* PtPdCo8Zr2 [I4/mmm, tetragonal]: ML-r²SCAN bulk modulus B0 183 GPa
* cubic Pb(111)/orthorhombic Al2TiO5(011): ML-r²SCAN+rVV10 with HSE06 band edges (remark: this method failed a lab check) electron injection barrier 0.66 eV
* BeZn2Cd6Hg3Se12 [Pnma], at 300 K: ML-r²SCAN+rVV10 isotopically pure lattice thermal conductivity 0.69 W m⁻¹ K⁻¹
* InSe [R3m], Br on Se's site: ML-HSE06 (remark: further charges may be stable) (1+/0) charge transition level above the VBM 1.18 eV
* La solute in Ag at 450 K: ML-r²SCAN ΔG_seg (bulk → GB) -0.98 eV
* GaN(10-10) covered by Yb3Ge5: ML-r²SCAN with HSE06 band edges (remark: this method failed a lab check) electron injection barrier 0.97 eV
* MoNi3O6 [C2/m, monoclinic]: ML-r²SCAN+U, with HSE06's ε∞ static k value 16.0
* AlP(001) covered by Ti2Pd3: ML-r²SCAN with HSE06 band edges (remark: this method failed a lab check) electron injection barrier 0.69 eV
* Au2MgF8 [C2/m, monoclinic]: ML-G0W0 with spin-orbit coupling estimated band gap Eg 5.52 eV
* SnPbGe2Se4 [Pm, monoclinic], Na at an interstitial site: an ML model of the study of a defect (r²SCAN+rVV10, against HSE06's band edges) (remark: further charges may be stable) defect formation energy (DFE) with EF at the center of the band gap, under defect-favoring growth conditions 1.15 eV
* Ti7Ca2O16 [R-3, rhombohedral], at 300 K: ML-r²SCAN isotopically pure lattice thermal conductivity 2.89 W m⁻¹ K⁻¹
* AlLiK2P2 [Ibam, orthorhombic], Li vacancy, in the growth that favours it most: ML-r²SCAN+rVV10 with HSE06 band edges (remark: further charges may be stable) defect formation energy with EF halfway between the VBM and CBM 0.19 eV